# Output of a DFT surrogate (not simulated directly)

Formula; Symmetry; System; Functional; Remark; Defect formation energy of the 0 charge state for EF at the valence band edge [eV]
CaYCuTeSe2; Cmcm; platinum substitutional on selenium (Pt_Se), in the growth that favours it most; ML-r2SCAN+rVV10 with HSE06 band edges; further charges may be stable; 1.89
LuTaO4; P2/c; zirconium substitutional on lutetium (Zr_Lu), in the growth that favours it most; ML-r2SCAN with HSE06 band edges; further charges may be stable; 0.78
Ga3AlP4; I-42m; Mg on Ga's site, in the growth that favours it most; ML-r2SCAN with HSE06 band edges; further charges may be stable; 1.54
SrO; Fm-3m; lithium substitutional on strontium (Li_Sr), in the growth that favours it most; ML-r2SCAN with HSE06 band edges; further charges may be stable; 1.93